Surrogate-model predictions

ML-HSE06 run on monoclinic Ga₂O₃, O-La pair (O(Ga)–La(Ga)) (remark: shallow levels aren't counted) finished: double acceptor level (1−/2−) above Ev = 3.84 eV
ML-HSE06 run on θ-Al₂O₃ (#12), Hf-As pair (Hf(Al)–As(Al)) (remark: shallow levels aren't counted) finished: transition level (1+/1−) above Ev = 5.1 eV